Estimated by a model fitted to DFT

3C-SiC (space group F-43m), C on Si's site next to Cl on C's site; ML-predicted HSE06; charge-conserving binding energy for C_Si(0) + Cl_C(+3) → C_Si–Cl_C(+3) 1.36 eV
α-quartz SiO2 (space group P3221), 1NN complex of a single Fe interstitial with Sc on the Si sublattice; ML-predicted HSE06; binding energy of the pair in charge state -1 0.5 eV
rhombohedral LaAlO3 (space group R-3c), Ca at a La site next to a Sc_La substitution; surrogate HSE06 (remark: shallow levels aren't counted); 0/-1 charge-state transition energy above the VBM 0.41 eV
α-Al2O3, C_Al-N_i pair; surrogate HSE06 (remark: shallow levels aren't counted); energy of the +4/+3 transition above the valence band top 0.39 eV
polar orthorhombic HfO2 (space group Pca21), Mg on Hf's site next to interstitial Cu; estimated HSE06; binding energy for Mg_Hf(-2) + Cu_i(+2) → Mg_Hf–Cu_i(0) 1.65 eV
cubic GaAs, V_Ga-As_i complex; ML-estimated HSE06 (remark: shallow levels aren't counted); transition level above valence band (-1/-2) 0.97 eV
SiGe, interstitial Co atom carrying total charge 0, ordered zinc-blende; surrogate HSE06; migration enthalpy 0.4 eV
In2O3 (space group Ia-3), mobile interstitial Ru with charge 0, bixbyite; ML-r2SCAN; energy barrier for diffusion (excluding formation) 1.64 eV
wurtzite ZnO (space group P63mc), C on O's site next to La on Zn's site; ML-HSE06 (remark: shallow levels aren't counted); energy of the +4/+3 transition above the valence band top 0.13 eV
cubic BN, Fe_B-Zr_B pair; ML-predicted HSE06 (remark: shallow levels aren't counted); position of the +1/0 level above the VBM 2.92 eV
sphalerite-type CdTe, silver on the cadmium site next to substitutional yttrium on the cadmium sublattice; ML-estimated HSE06; neutral binding energy 1.65 eV
2H-WS2, Sb atom occupying a W site next to an extra, interstitial Li atom; surrogate HSE06; fixed-charge binding energy for Sb_W(-1) + Li_i(+1) → Sb_W–Li_i(0) 0.48 eV
CuAu-type InGaAs2, Mn substituting for In immediately neighbouring Y substituting for In, an ordered alloy; ML-predicted HSE06; association energy for Mn_In(0) + Y_In(0) → Mn_In–Y_In(0) 0.07 eV
zinc-blende InP, Ga-on-P substitution with an interstitial Mn atom as its nearest neighbour; surrogate HSE06 (remark: shallow levels aren't counted); charge transition level (+2/+1) below the conduction band minimum 1.13 eV
zinc-blende ZnSe, interstitial N beside an In atom occupying a Zn site; ML-HSE06; binding energy of the 0 complex 0.68 eV
ZrSiO4 (space group I41/amd), As migration by the interstitial mechanism, zircon-type, charge +3; ML-predicted r2SCAN; migration enthalpy 1.29 eV
beta-gallium oxide, vanadium interstitial complexed with Si replacing Ga; surrogate hybrid DFT (HSE06); binding energy (positive if they attract) (Si_Ga(+1) + vanadium_i(+1) → Si_Ga–vanadium_i(+2)) -0.38 eV
bulk 2H-WSe2, P interstitial [+1]; ML-predicted r2SCAN; migration barrier 1.13 eV
ZrO2 (space group P21/c), B migration by the interstitial mechanism, monoclinic, charge -1; ML-r2SCAN; rate-limiting migration barrier 1.82 eV
diamond cubic Si (space group Fd-3m), Al-on-Si substitution directly beside the Zn-on-Si substitution; ML-predicted HSE06; energy lowering upon pairing, Al_Si(-1) + Zn_Si(0) → Al_Si–Zn_Si(-1) 0.89 eV
rhombohedral LiTaO3, interstitial Fe atoms [+3]; ML-estimated HSE06; kinetic barrier to long-range diffusion 1.93 eV
crystalline InGaZnO4, with Ga and Zn ordered in rows, first-neighbour pair formed by a single Nb atom replacing Zn and Be substituting for Zn; ML-estimated HSE06; neutral complex dissociation energy 0.19 eV
hexagonal GaN, Sc on Ga's site next to interstitial C; ML-estimated HSE06 (remark: shallow levels aren't counted); transition level above valence band (0/-1) 2.79 eV
Hf0.5Zr0.5O2 in hafnia's polar orthorhombic form, with Hf and Zr in alternate (001) planes, interstitial Fe paired with a Na atom at an interstitial site; ML-predicted HSE06; charge-conserving binding energy for Fe_i(+2) + Na_i(+1) → Fe_i–Na_i(+3) -0.14 eV
tetragonal SrTiO3, interstitial Ni atom, q = +2; surrogate r2SCAN; long-range migration barrier 1.99 eV
wurtzite AlN (space group P63mc), O atom at an interstitial site beside Sn at an Al site; surrogate HSE06 (remark: shallow levels aren't counted); position of the +1/-1 level above the VBM 2.4 eV
CaF2 (space group Fm-3m), interstitially diffusing In, q = +1, fluorite-type; ML-r2SCAN; migration barrier 1.19 eV
hexagonal GeO2, S_O-Mn_i complex; estimated HSE06; binding energy of the -1 complex 0.33 eV
Ge (space group Fd-3m), titanium migration by the interstitial mechanism, diamond-cubic, charge +3; surrogate r2SCAN; rate-limiting migration barrier 1.17 eV
bulk 2H-MoS2, N_i interstitial paired with a Ni_i interstitial; ML-HSE06 (remark: shallow levels aren't counted); +1/0 level, VBM-referenced 0.55 eV
rutile SnO2, I_O substitution paired with a V_Sn vacancy; ML-predicted HSE06 (remark: shallow levels aren't counted); location of ε(+2/+1) above the valence band edge 1.25 eV
Si3N4 (space group P63/m), As_N + V_N complex [-1], β-phase; ML-estimated HSE06; migration barrier 4.89 eV